Surrogate-model predictions

compound, theory, remark, work of separation [J/m²]
P6/mmm TiB2(10-11) on R-3m RbTbS2(10-14), ML-estimated r²SCAN+rVV10, this method failed a lab check: work of separation, 1.1
ZnCN2(110) deposited on t-ZrO2(101), ML-estimated r²SCAN+rVV10, -, 0.97
TiC(100) deposited on B6P(10-11), ML-estimated r²SCAN+rVV10, this method failed a lab check: work of separation, 2.37
NiTe2(0001) deposited on Nb3Sn(111), ML-estimated r²SCAN+rVV10, -, 2.41
NaBiO3(0001) deposited on SnSb2Te4(0001), ML-estimated r²SCAN+rVV10, -, 0.3
GaSe(0001) (P63/mmc) deposited on Ag3AsS4(010), ML-estimated r²SCAN+rVV10, -, 0.28
Mg(0001) bonded to TaN(10−11) (ε-TaN type), ML-estimated r²SCAN+rVV10, "this method has passed no lab check, and failed one on pairs that react", 2.07
Sm(0001) deposited on TiSi2(111) (Fddd), ML-estimated r²SCAN+rVV10, -, 2.73
Pnma PtSi(101) on P6/mmm AlB2(0001), ML-estimated r²SCAN+rVV10, -, 3.02
TbVO4(110) deposited on Mg3Nb6O11(0001), ML-estimated r²SCAN+rVV10, -, 1.57
Im-3m W(110) on F-43m CuBr(110), ML-estimated r²SCAN+rVV10, this method failed a lab check: work of separation, 1.85
BaMoO3(110) deposited on BiGaO3(001), ML-estimated r²SCAN+rVV10, this method failed a lab check: work of separation, 1.23